Output of a DFT surrogate for known or invented materials (not first-principles results):

- GaAsSb (Sb content 87.5%)/In<sub>0.3125</sub>Al<sub>0.6875</sub>As<sub>0.5625</sub>Sb<sub>0.4375</sub> (substrate: GaAs(001)): ML-HSE06+SOC (remark: this method failed a lab check) electron barrier from the first layer into the second -0.1 eV
- In<sub>0.25</sub>Ga<sub>0.75</sub>As<sub>0.75</sub>Sb<sub>0.25</sub>/Al<sub>0.3125</sub>Ga<sub>0.6875</sub>As<sub>0.75</sub>P<sub>0.25</sub> (substrate: GaAs(110)): ML-HSE06+SOC (remark: this method failed a lab check) electron barrier from the first layer into the second 0.4 eV
- InAsP (P content 75%)/In<sub>0.25</sub>Al<sub>0.75</sub>As<sub>0.8125</sub>Sb<sub>0.1875</sub> (substrate: GaAs<sub>0.6875</sub>Sb<sub>0.3125</sub>(001)): ML-HSE06+SOC (remark: this method failed a lab check) electron barrier from the first layer into the second 0.7 eV
- GaN/In<sub>0.125</sub>Al<sub>0.75</sub>Ga<sub>0.125</sub>N (substrate: AlN(0001)): ML-HSE06+SOC (remark: this method failed a lab check) electron barrier from the first layer into the second 0.4 eV
- InAlAs (In content 81.25%)/InAsP (P content 93.75%) (substrate: In<sub>0.25</sub>Al<sub>0.75</sub>Sb(001)): ML-HSE06+SOC (remark: this method failed a lab check) electron barrier from the first layer into the second 0.2 eV
- In0.3125Ga0.6875As0.25P0.75/Zn0.4375Cd0.5625S on GaAs(001): ML-HSE06+SOC (remark: this method failed a lab check) electron barrier from the first layer into the second -0.4 eV
- ZnSeTe (Te content 31.25%)/In<sub>0.3125</sub>Ga<sub>0.6875</sub>As<sub>0.0625</sub>P<sub>0.9375</sub> (substrate: GaP(001)): ML-HSE06+SOC (remark: this method failed a lab check) electron barrier from the first layer into the second 0.0 eV
- AlPSb (Sb content 93.75%)/Al<sub>0.5625</sub>Ga<sub>0.4375</sub>As<sub>0.375</sub>Sb<sub>0.625</sub> (substrate: In<sub>0.5</sub>Al<sub>0.5</sub>As(110)): ML-HSE06+SOC (remark: this method failed a lab check) electron barrier from the first layer into the second 0.3 eV
- Hg0.6875Zn0.3125Se0.125Te0.875/Cd0.6875Mg0.3125Se0.125Te0.875 on Zn0.125Cd0.875Te(001): ML-HSE06+SOC (remark: this method failed a lab check) electron barrier from the first layer into the second 1.0 eV
- AlGaAs (Al content 43.75%)/HgMgS (Hg content 43.75%) (substrate: AlP<sub>0.25</sub>Sb<sub>0.75</sub>(001)): ML-HSE06+SOC (remark: this method failed a lab check) electron barrier from the first layer into the second -0.5 eV
- InGaP (In content 50%)/In<sub>0.875</sub>Ga<sub>0.125</sub>As<sub>0.125</sub>P<sub>0.875</sub> (substrate: GaAs(110)): ML-HSE06+SOC (remark: this method failed a lab check) electron barrier from the first layer into the second -0.3 eV
- InGaAs (In content 93.75%)/ZnTe (substrate: In<sub>0.375</sub>Al<sub>0.625</sub>Sb(001)): ML-HSE06+SOC (remark: this method failed a lab check) electron barrier from the first layer into the second 1.5 eV